Surrogate-model predictions

When IrGe (011) (Pnma) on a La₃TaO₇ (001) (Cmcm) substrate is calculated with estimated r2SCAN+rVV10 (remark: this method failed a lab check: work of separation), the work of separation is 1.75 J/m².